Output of a DFT surrogate for materials that may not exist

strontium gadolinium scandium oxide (SrGd3ScO8) in P2/c, no. 13
functional: ML-r²SCAN
isotopically pure average lattice thermal conductivity at room temperature (r2SCAN, BTE): 3.18 W m-1 K-1

calcium gallium nitride (Ca3Ga2N4) in Imm2, no. 44, 300 K
functional: ML-r²SCAN
κ_lat without phonon-isotope scattering: 5.0 W m-1 K-1